Calculated results with some random noise added

When the Cl_O-Cl_O pair in cuprite Cu2O is calculated with approximate HSE06, the -1/-2 charge-state transition energy above the VBM is 1.38 eV.
We ran approximate HSE06 on the Be_Ga-In_Ga pair in β-Ga2O3 and found that its stabilization energy of the pair in Be_Ga(+1) + In_Ga(0) → Be_Ga–In_Ga(+1) is 0.14 eV.
When a complex of a single N atom replacing O and F on the O sublattice at nearest-neighbour separation in θ-Al2O3 is calculated with approximate HSE06, the fixed-charge binding energy for F_O(+1) + N_O(+1) → F_O–N_O(+2) is -0.25 eV.
When a complex of phosphorus at a germanium site and a P_Si substitution in zinc-blende SiGe (an ordered alloy) is calculated with approximate HSE06 (remark: P_Ge–P_Si can rearrange into a lower defect), the CBM-referenced depth of ε(+1/0) is -0.19 eV.
When substitutional Li on the Zn sublattice diffusing with a Zn vacancy in the -3 charge state in ZnTe (zinc-blende) is calculated with approximate HSE06 (remark: The guest and the vacancy have formal charges of one sign, so they may repel, and be kept together only by the definition), the kinetic barrier to long-range diffusion (in all three dimensions) is 1.51 eV.
When scandium on the hafnium site paired with a Cu_i interstitial in monoclinic HfO2 is calculated with approximate HSE06, the binding energy (positive if they attract) (Sc_Hf(-1) + Cu_i(+1) → Sc_Hf–Cu_i(0)) is 0.59 eV.
We ran approximate HSE06 on S migration by the vacancy mechanism in SrTiO3 [I4/mcm] (tetragonal, on O's site, paired with a vacancy of O, charge +2) and found that its kinetic barrier to long-range diffusion (in all three dimensions) is 0.79 eV.
We ran approximate HSE06 on the As vacancy paired with a H_i interstitial in zinc-blende BAs (remark: v_As–H_i(0) can rearrange into a lower defect; v_As–H_i can rearrange into a lower defect; v_As(0) can rearrange into a lower defect) and found that its binding energy (positive if they attract) (between neutral defects) is 3.91 eV.
We ran approximate HSE06 on the Ge-on-Ga substitution and the O-on-N substitution on neighbouring sites in wurtzite GaN and found that its Fermi-level-dependent binding energy at mid-gap is -0.83 eV.
We ran approximate HSE06 on C on B's site in h-BN [P63/mmc] and found that its 0/-1 charge-state transition energy above the VBM is 5.32 eV.
We ran approximate HSE06 on F migration by the interstitial mechanism in GeO2 [P42/mnm] (rutile, charge +1) and found that its migration barrier (along [1 -1 0]) is 2 eV.
When Zn on Sn's site next to Zn on Sn's site in rutile SnO2 [P42/mnm] is calculated with approximate HSE06 (remark: Zn_Sn–Zn_Sn(-4) may not be converged), the equilibrium binding energy at the conduction band's bottom is -1.65 eV.
When Zn on In's site next to interstitial F in bixbyite In2O3 is calculated with approximate HSE06 (remark: Zn_In–F_i(+1) can rearrange into a lower defect; Zn_In–F_i(0) can rearrange into a lower defect; the host may rearrange around Zn_In–F_i(0); Zn_In–F_i can rearrange into a lower defect), the energy of the +1/0 transition above the valence band top is 0.08 eV.
When the oxygen vacancy paired with the oxygen vacancy in Hf0.5Zr0.5O2 in hafnia's polar orthorhombic form, with Hf and Zr in alternate (001) planes is calculated with approximate HSE06, the transition level above valence band (+4/+2) is 3.9 eV.
When Cl substituting O and migrating via a O vacancy with charge +1 in ZrSiO4 (zircon-type) is calculated with approximate r2SCAN (remark: At the highest saddle the closed shell isn't the lowest electronic state), the migration barrier (in all three dimensions) is 3.87 eV.
When interstitial Ru diffusion in InGaAs2 [P-4m2] (ordered zinc-blende, charge +2) is calculated with approximate HSE06 (remark: At the highest saddle the closed shell isn't the lowest electronic state; If the spin changes on the way, to 2 unpaired electrons, the barrier in r2SCAN could be as low as 0.74 eV; If the spin changes on the way, to 2 unpaired electrons, the barrier in HSE06 could be as low as 0.81 eV), the diffusion barrier (within the (0 0 1) plane) is 0.75 eV.
We ran approximate HSE06 on Si on Sc's site next to interstitial H in cubic Sc2O3 [Ia-3] and found that its thermodynamic 0/-2 level above the valence band is 5.13 eV.
When the S_N-V_N pair in wurtzite AlN is calculated with approximate HSE06, the -1/-2 charge-state transition energy above the VBM is 5.45 eV.
We ran approximate r2SCAN on the +2 state of Ca on interstitial sites in ZrO2 (monoclinic) and found that its kinetic barrier to long-range diffusion (within the (-1 0 2) plane) is 1.84 eV.
We ran approximate HSE06 on Si on In's site next to Sn on In's site in zinc-blende InP and found that its binding energy evaluated at mid-gap is -0.35 eV.
When the first-neighbour pair formed by an empty O lattice site and a single Hf atom replacing Al in rhombohedral LaAlO3 is calculated with approximate HSE06, the ε(+1/0) referenced to the valence band edge is 5.25 eV.
We ran approximate HSE06 on a single Y atom replacing Ti next to the N_O substitutional defect in anatase TiO2 and found that its binding energy (positive if they attract) (between neutral defects) is 1.54 eV.
We ran approximate HSE06 on the F-on-O substitution directly beside the Li-on-Zn substitution in wurtzite ZnO (remark: a level of Li_Zn(0) may be missing; Li_Zn probably holds its hole too weakly here) and found that its neutral binding energy is 3.26 eV.
We ran approximate r2SCAN on mobile interstitial Cl in the +1 charge state in WS2 [P63/mmc] (bulk 2H) and found that its activation energy for migration (within the (0 0 1) plane) is 0.37 eV.
When substitutional N on the O sublattice next to Si replacing a Ga atom in InGaZnO4 [P2/m] (an ordered alloy) is calculated with approximate HSE06, the binding energy associated with N_O(+1) + Si_Ga(+1) → N_O–Si_Ga(+2) is 0.17 eV.
We ran approximate r2SCAN on Ti migration by the interstitial mechanism in ZnS [F-43m] (zinc-blende, charge +1, unpaired electrons: 3) (remark: If the spin changes on the way, to 1 unpaired electrons, the barrier in r2SCAN could be as low as 1.22 eV; If the spin changes on the way, to 1 unpaired electrons, the barrier in HSE06 could be as low as 1.34 eV) and found that its long-range migration barrier (in all three dimensions) is 1.06 eV.
We ran approximate r2SCAN on interstitial Sb atoms, q = -1 in zinc-blende AlAs (remark: In r2SCAN a form with the displaced host atom further from the guest, or the host further rearranged, lies up to 0.6 eV below the lowest compact form) and found that its activation energy for migration (in all three dimensions) is 1.34 eV.
When vacancy-assisted B on Si sites (with V_Si) in fluorite-type CoSi2 is calculated with approximate r2SCAN, the energy barrier for diffusion (excluding formation) (in all three dimensions) is 1.31 eV.
When vacancy-assisted In on Ni sites (with V_Ni) in fluorite-type NiSi2 is calculated with approximate r2SCAN (remark: In r2SCAN the search met a form with two or more host atoms on other elements' sites, 3.3 eV under the path's top), the migration barrier (in all three dimensions) is 3.77 eV.
We ran approximate HSE06 on Cl on C's site next to interstitial C in 4H-SiC (remark: Cl_C–C_i(0) has rearranged away from the named sites) and found that its binding energy with pair and constituents neutral is 3.86 eV.
We ran approximate r2SCAN on Ni(W) diffusing via V(W) in bcc W and found that its migration barrier (in all three dimensions) is 2.37 eV.
We ran approximate HSE06 on the Al_Si-B_Si complex in beta-Si3N4 and found that its binding energy (positive if they attract) (Al_Si(-1) + B_Si(0) → Al_Si–B_Si(-1)) is 0.61 eV.